These calculated values have been blurred a little, so none is exact.

Approximate HSE06 hybrid DFT puts the ε(-1/-3) − E_v for a W–Zr defect pair (W_Hf–Zr_Hf) in monoclinic HfO2 (P21/c, #14) (remark: some electrons of W_Hf–Zr_Hf(-3) may be the host's own) at about 5.4 eV.
With the approximate r2SCAN meta-GGA functional, the ε(-2/-4) − E_v for a Ca–Sn defect pair (Ca_Hf–Sn_Hf) in monoclinic HfO2 (remark: some electrons of Ca_Hf–Sn_Hf(-4) may be the host's own) works out to 4.68 eV.
For a S–Si defect pair (S_O–Si_Hf) in monoclinic HfO2 (remark: S_O–Si_Hf(+4) has rearranged away from the named sites; a level of S_O–Si_Hf may be missing), approximate HSE06 hybrid DFT gives the ε(+4/0) − E_v as 2.01 eV.
In the approximate r2SCAN meta-GGA description of a B–vacancy defect pair (B_Si–V_Si) in zinc-blende SiGe (F-43m, #216, an ordered alloy) (remark: B_Si–v_Si(+1) can rearrange into a lower defect; B_Si–v_Si can rearrange into a lower defect), the ε(+1/0) − E_v is 0.06 eV.
Within approximate r2SCAN meta-GGA, the ε(-1/-3) − E_v for C on Si's site next to P on Si's site in beta-Si3N4 (P63/m) comes to 3.52 eV.
For an O vacancy (V_O) in rutile SnO2 (P42/mnm, #136), the ε(+2/+1) − E_v at the approximate HSE06 hybrid DFT level of theory is 3.00 eV.
We consider Ge on In's site next to N on O's site in bixbyite In2O3 (Ia-3), for which the approximate PBE0 ε(+3/0) − E_v is 2.2 eV.
Checked the approximate r2SCAN meta-GGA ε(0/-1) − E_v for In on Hf's site next to Nb on Hf's site in monoclinic HfO2 (P21/c) and got 3.52 eV.
Approximate HSE06 hybrid DFT puts the ε(0/-2) − E_v for a S–O defect pair (S_O–O_i) in alpha-quartz SiO2 (P3221, #154) at about 5.2 eV.
The approximate r2SCAN meta-GGA result for the ε(-2/-3) − E_v of an Y–vacancy defect pair (Y_Hf–V_O) in zircon-type HfSiO4 is 6.52 eV.
The approximate r2SCAN meta-GGA functional places the ε(0/-2) − E_v for a Si–C defect pair (Si_C–C_i) in 4H-SiC (remark: at or just beyond a band edge in HSE06) at 2.43 eV.
